{"formula": "BaCu2Ge3O9·Pd2O", "sg": "Cmcm", "xc": "ML-r2SCAN+U", "formation energy [eV atom⁻¹]": -1.52}